Neural-network predictions

According to ML-r²SCAN, a-La₀.₄₈Si₀.₄₃Hf₀.₀₉O₁.₂₅₈N₀.₃₃₄ (remark: a learned potential made the glass) has an estimated band gap Eg including band-tail states of 3.4 eV.
At the ML-r2SCAN+D3 level, a-Ge₂₁As₂₂Se₅₇ (remark: a learned potential made the glass) shows an estimated Eg (without band tails) of 1.7 eV.
At the ML-HSE06 level, amorphous 61.1SiO₂-15.3Ta₂O₅-13.2Al₂O₃-10.4La₂O₃ (mol%) (remark: a learned potential made the glass) shows an estimated band gap Eg including band-tail states of 5.3 eV.
According to ML-HSE06, a-Si₀.₈₅Mg₀.₁Sc₀.₀₅O₁.₄₈₃N₀.₂₆₂ (remark: a learned potential made the glass) has an estimated band gap Eg including band-tail states of 4.8 eV.
According to ML-HSE06, a-Al₀.₉₂Ti₀.₀₈O₀.₇₇N₀.₅₁₃ (remark: a learned potential made the glass) has an estimated band gap Eg including band-tail states of 3.3 eV.
According to ML-HSE06, a-Si₀.₄Al₀.₃₇Ta₀.₂₃O₁.₀₂₆N₀.₆₀₃ (remark: a learned potential made the glass) has an estimated band gap Eg including band-tail states of 3.6 eV.
According to ML-HSE06, amorphous Si69Y27Mo4 oxynitride with 12% N (remark: a learned potential made the glass) has an estimated band gap Eg including band-tail states of 4.5 eV.
At the ML-HSE06 level, a-Ge₃₉Ga₆As₃S₂₇Te₂₅ (remark: a learned potential made the glass) shows an estimated Eg (without band tails) of 1.7 eV.
At the ML-HSE06 level, amorphous 66.7SiO₂-19.3Y₂O₃-14La₂O₃ (mol%) (remark: a learned potential made the glass) shows an estimated band gap Eg including band-tail states of 5.7 eV.
At the ML-r²SCAN level, amorphous 55.2GeO₂-29.9SrO-14.9Y₂O₃ (mol%) (remark: a learned potential made the glass) shows an estimated band gap Eg including band-tail states of 3.9 eV.
At the ML-HSE06 level, a-Si₀.₆₇Al₀.₁₈Sc₀.₁₅O₁.₁₁₇N₀.₄₇₉ (remark: a learned potential made the glass) shows an estimated band gap Eg including band-tail states of 4.3 eV.
According to ML-r²SCAN, a-Si₀.₅₇Sr₀.₄₃O₀.₈₈₆N₀.₄₅₆ (remark: a learned potential made the glass) has an estimated band gap Eg including band-tail states of 3.1 eV.
According to ML-r²SCAN, amorphous Al75Si17Ta8 oxide (remark: a learned potential made the glass) has an estimated band gap Eg including band-tail states of 4.1 eV.
According to ML-HSE06, a-Si₀.₄₇Ta₀.₄₁Y₀.₁₂O₁.₅₀₇N₀.₄₂₅ (remark: a learned potential made the glass) has an estimated band gap Eg including band-tail states of 3.8 eV.
According to ML-HSE06, amorphous 57SiO₂-43SrO (mol%) (remark: a learned potential made the glass) has an estimated band gap Eg including band-tail states of 5.3 eV.
According to ML-r²SCAN, amorphous 54.7MgO-34.7SiO₂-5.3Y₂O₃-5.3TiO₂ (mol%) (remark: a learned potential made the glass) has an estimated band gap Eg including band-tail states of 3.7 eV.
At the ML-r²SCAN level, amorphous 22Al₂O₃-40.2SrO-37.8SiO₂ (mol%) (remark: a learned potential made the glass) shows an estimated band gap Eg including band-tail states of 4.2 eV.
According to ML-r2SCAN+D3, a-As₃₉Sb₂₀S₁₇Se₂₄ (remark: a learned potential made the glass) has an estimated Eg (without band tails) of 1.5 eV.
According to ML-HSE06, amorphous As46La43Al11 oxynitride with 8% N (remark: a learned potential made the glass) has an estimated band gap Eg including band-tail states of 4.5 eV.
According to ML-HSE06, a-Ga₁₂Sb₅Ge₃Te₈₀ (remark: a learned potential made the glass) has an estimated Eg (without band tails) of 1.2 eV.
At the ML-r²SCAN level, a-Si₀.₄₇Sr₀.₂₇Ta₀.₂₆O₁.₂₈₄N₀.₃₈₄ (remark: a learned potential made the glass) shows an estimated band gap Eg including band-tail states of 3.0 eV.
According to ML-HSE06, a-Si₀.₃₉La₀.₃₁Sc₀.₃O₁.₂₁₂N₀.₃₂₂ (remark: a learned potential made the glass) has an estimated band gap Eg including band-tail states of 4.3 eV.
At the ML-r²SCAN level, amorphous Al49Ta27La24 oxide (remark: a learned potential made the glass) shows an estimated band gap Eg including band-tail states of 4.1 eV.
According to ML-HSE06, a-Si₀.₇₂La₀.₁₅Ta₀.₁₃O₁.₂₁₁N₀.₅₁₉ (remark: a learned potential made the glass) has an estimated band gap Eg including band-tail states of 3.9 eV.